# Machine-learning estimates for materials that may not exist (not first-principles results)

crystal, symmetry, system, method, result
Nb3Ni3Ge3Te4Mo2, P-1, -, ML-r²SCAN, atomization energy per atom 4.7 eV/atom
ordered Mg0.5Zn0.5Te0.5S0.5 (11-20) surface, #160, from the bulk band edges, ML-HSE06, conduction band minimum below the vacuum level 3.1 eV